Estimates for ideal, clean interfaces

| formula | theory | work of interfacial separation [J/m2] |
|---|---|---|
| I4/mmm NbPd3(112) on Fm-3m Ir(110) | ML-estimated r²SCAN+rVV10 | 4.81 |
| Ba2ZnSb2(011)/NaO(10-10) interface | ML-estimated r²SCAN+rVV10 | 0.81 |